Surrogate-model predictions

Compound & Theory & Remark & Interfacial work of separation [J m⁻²] \\
\hline
Fm-3m HfN(100) on Cmmm Ta5B6(010) & surrogate r2SCAN+rVV10 & - & 4.69 \\
cubic CdS(100) on orthorhombic SrSnO3(010) & surrogate r2SCAN+rVV10 & - & 1.31 \\
L21 Co2FeAl(110) on rhombohedral Ni3Se2(10-11) & surrogate r2SCAN+rVV10 & - & 2.12 \\
hexagonal Tm(0001) on cubic RhSi(110) & surrogate r2SCAN+rVV10 & - & 3.72 \\
orthorhombic Cr3C2(101) on hexagonal Si3N4(11-20) & surrogate r2SCAN+rVV10 & this method failed a lab check: work of separation & 4.05 \\
Li(110)/Sr-ended cubic perovskite-structured SrVO3(001) stack & surrogate r2SCAN+rVV10 & this method has passed no lab check, and failed one on pairs that react & 0.9 \\
Pm-3m YZn(110) on C2/m Ni3Sn4(20-1) & surrogate r2SCAN+rVV10 & - & 2.54 \\
orthorhombic Ir3Si4(100) on L12 ScRh3(110) & surrogate r2SCAN+rVV10 & - & 4.99 \\
fcc Au(110) on CsCl-type LiTl(110) & surrogate r2SCAN+rVV10 & - & 2.07 \\
Sb(0001) on Pd2Si(0001) (Fe2P structure) & surrogate r2SCAN+rVV10 & this method has passed no lab check, and failed one on pairs that react & 1.26 \\
fcc Rh(100) on L12 ThRh3(100) & surrogate r2SCAN+rVV10 & - & 4.71 \\
orthorhombic Nb3B4(001) on tetragonal CoSn2(100) & surrogate r2SCAN+rVV10 & - & 2.93 \\
MAX-phase Ti2GaN(0001) on monoclinic Sr2B2O5(101) & surrogate r2SCAN+rVV10 & this method failed a lab check: work of separation & 0.63 \\
bcc Mo(110) on orthorhombic BaTiO3(010) & surrogate r2SCAN+rVV10 & this method failed a lab check: work of separation & 1.78 \\
cubic CoAl(100) on cubic BaNbO3(100) & surrogate r2SCAN+rVV10 & - & 4.76 \\
Mo(110)/Ta-ended aluminium diboride-structured TaB2(0001) stack & surrogate r2SCAN+rVV10 & this method has passed no lab check, and failed one on pairs that react & 5.61 \\
fcc Al(100) on monoclinic NbSb2(20-1) & surrogate r2SCAN+rVV10 & - & 1.57 \\
Ga(010)/Ti-ended 211 MAX-structured Ti2AlC(0001) stack & surrogate r2SCAN+rVV10 & this method has passed no lab check, and failed one on pairs that react & 3.79 \\
cubic Nb3Sn(110) on α-Ti3AlC2(0001) & surrogate r2SCAN+rVV10 & - & 4 \\
D03 LaMg3(100) on orthorhombic CoB(001) & surrogate r2SCAN+rVV10 & - & 3.22 \\
AlB2-type YbSi2(10-11) on orthorhombic PtGe(101) & surrogate r2SCAN+rVV10 & - & 2.21 \\
NiAl(110) on YAlO3(100) (orthorhombic perovskite structure) & surrogate r2SCAN+rVV10 & this method failed a lab check: a work of adhesion's change between two substrates & 1.41 \\
tetragonal TiAlN2(110) [rock salt (100)] on hexagonal YCuO2(11-20) & surrogate r2SCAN+rVV10 & this method failed a lab check: work of separation & 1.67 \\
hexagonal Mg(0001) on tetragonal MnPd(110) & surrogate r2SCAN+rVV10 & - & 2.55 \\
fcc Pt(110) on hexagonal Sc5Ge3(0001) & surrogate r2SCAN+rVV10 & - & 5.68 \\
monoclinic NbTe2(10-1) on orthorhombic Ni2Ge(100) & surrogate r2SCAN+rVV10 & - & 1.15 \\
monoclinic NdSe2(100) on rock-salt KF(100) & surrogate r2SCAN+rVV10 & - & 0.41 \\
hexagonal SrPd5(11-21) on orthorhombic P(010) & surrogate r2SCAN+rVV10 & this method failed a lab check: work of separation & 2.05 \\
pyrite-type PdSb2(100) on hexagonal SrPd5(0001) & surrogate r2SCAN+rVV10 & - & 2.68 \\
fcc Rh(110) on bcc W(100) & surrogate r2SCAN+rVV10 & - & 5.94 \\
Fdd2 Sr3As4(010) on Pnma MoO3(100) & surrogate r2SCAN+rVV10 & - & 1.06 \\
tetragonal WB(112) on tetragonal GeO2(100) & surrogate r2SCAN+rVV10 & this method failed a lab check: work of separation & 1.66 \\